Crystal, Symmetry, Method, R2SCAN gap without the coupling [eV]
Li2LaClO6, R-3, ML-r2SCAN, 4.09
As1 Ba1 Cd1 H1, #186, ML-r2SCAN, 1.40
Na9 O18 Rh1 Si6, #146, ML-r2SCAN, 2.81
Br5 K2 Mg1 Na1, #36, ML-r2SCAN, 4.58